Neural-network predictions for known or invented materials:

When a neutral Zr vacancy in Y2ZrSi3Ru3 [Ama2] (Zr-rich) is calculated with ML-DFT-r2SCAN, the formation energy is 3.9 eV.
We ran ML-r2SCAN+rVV10 on a neutral vacancy on the oxygen sublattice in In(TaO₂)(TaO₃)₄ [No. 5] (O-rich) and found that its formation energy is 4.3 eV.
We ran ML-DFT-r2SCAN on a neutral O vacancy in Cs2NiTiO4 [Pmn21] (O-rich) and found that its formation energy is 5.1 eV.
When a neutral vacancy on the gold sublattice in AuScSeS [No. 156] (Au-rich) is calculated with ML-DFT-r2SCAN, the formation energy is 0.1 eV.
When a neutral vacancy on the silver sublattice in CaAgP [No. 194] (Ag-rich) is calculated with ML-DFT-r2SCAN, the formation energy is -0.1 eV.
We ran ML-DFT-r2SCAN on a neutral vacancy on the magnesium sublattice in Mg₁₄CdNiSe₁₆ [No. 123] (Mg-rich) and found that its formation energy is 3.8 eV.
When a neutral vacancy on the indium sublattice in Fe₃InO₆ [No. 65] (In-rich) is calculated with ML-DFT-r2SCAN, the formation energy is 6.9 eV.
When a neutral O vacancy in Gd4W4SiO20 [I41/a] (O-rich) is calculated with ML-DFT-r2SCAN, the formation energy is 5.3 eV.
When a neutral vacancy on the oxygen sublattice in ScTiAlO₅ [No. 2] (O-rich) is calculated with ML-DFT-r2SCAN, the formation energy is 6.0 eV.
When a neutral vacancy on the mercury sublattice in ordered HgSe₀.₂₅Te₀.₇₅ [No. 31] (Hg-rich) is calculated with ML-DFT-r2SCAN, the formation energy is 1.2 eV.
When a neutral Ta vacancy in Ba5Ta4O15 [P-3m1] (Ta-rich) is calculated with ML-DFT-r2SCAN, the formation energy is 13.7 eV.
When a neutral Se vacancy in SeFe3 [P63/mmc] (Se-rich) is calculated with ML-DFT-r2SCAN, the formation energy is 1.7 eV.
We ran ML-DFT-r2SCAN on a neutral vacancy on the strontium sublattice in SrAgAs₂ [No. 62] (Sr-rich) and found that its formation energy is 4.2 eV.
We ran ML-r2SCAN+rVV10 on a neutral vacancy on the aluminum sublattice in Hf₃PdPtAuAl₂Sb [No. 156] (Al-rich) and found that its formation energy is 3.6 eV.
We ran ML-DFT-r2SCAN on a neutral vacancy on the zinc sublattice in Y₂VZnN [No. 123] (Zn-rich) and found that its formation energy is 2.1 eV.
When a neutral vacancy on the manganese sublattice in Mn₁₁Au₂₁ [No. 123] (Mn-rich) is calculated with ML-DFT-r2SCAN, the formation energy is 1.1 eV.
When a neutral Cr vacancy in GdCu2InCr8S16 [R3m] (Cr-rich) is calculated with ML-DFT-r2SCAN, the formation energy is 3.9 eV.
When a neutral vacancy on the oxygen sublattice in BaTlO [No. 129] (O-rich) is calculated with ML-DFT-r2SCAN, the formation energy is 4.0 eV.
When a neutral vacancy on the carbon sublattice in C₆O [No. 163] (C-rich) is calculated with ML-DFT-r2SCAN, the formation energy is 4.4 eV.
We ran ML-DFT-r2SCAN on a neutral vacancy on the germanium sublattice in iron metagermanate [No. 1] (Ge-rich) and found that its formation energy is 1.9 eV.
When a neutral vacancy on the nitrogen sublattice in Mg₂PtN [No. 166] (N-rich) is calculated with ML-DFT-r2SCAN, the formation energy is 1.7 eV.
We ran ML-DFT-r2SCAN on a neutral vacancy on the nitrogen sublattice in Li₄LaHf₂N₅ [No. 11] (N-rich) and found that its formation energy is 3.8 eV.
When a neutral vacancy on the nitrogen sublattice in antiperovskite Co₃PdN (N-rich) is calculated with ML-DFT-r2SCAN, the formation energy is 0.9 eV.
When a neutral vacancy on the oxygen sublattice in lanthanum niobate [No. 14] (O-rich) is calculated with ML-DFT-r2SCAN, the formation energy is 5.9 eV.
We ran ML-DFT-r2SCAN on a neutral vacancy on the oxygen sublattice in YBi₂₃Ge₂O₄₀ [No. 1] (O-rich) and found that its formation energy is 2.9 eV.
We ran ML-r2SCAN+rVV10 on a neutral S vacancy in C8H8Cl2CoN4S2 [C2/c] (S-rich) and found that its formation energy is 1.1 eV.
We ran ML-DFT-r2SCAN on a neutral vacancy on the oxygen sublattice in Te₂Th₃O₁₀ [No. 33] (O-rich) and found that its formation energy is 3.1 eV.
We ran ML-DFT-r2SCAN on a neutral vacancy on the carbon sublattice in Th₄HfC₅ [No. 166] (C-rich) and found that its formation energy is 0.2 eV.
We ran ML-r2SCAN+rVV10 on a neutral Sb vacancy in In2SbAs [P-4m2] (Sb-rich) and found that its formation energy is 2.3 eV.
When a neutral vacancy on the selenium sublattice in Ca₃GeSe₂S₂ [No. 8] (Se-rich) is calculated with ML-DFT-r2SCAN, the formation energy is 3.4 eV.
When a neutral O vacancy in Rb6Fe6HfSi17O48 [P1] (O-rich) is calculated with ML-r2SCAN+U, the formation energy is 3.0 eV.
We ran ML-DFT-r2SCAN on a neutral vacancy on the nitrogen sublattice in GaZr₃N₂ [No. 194] (N-rich) and found that its formation energy is 3.9 eV.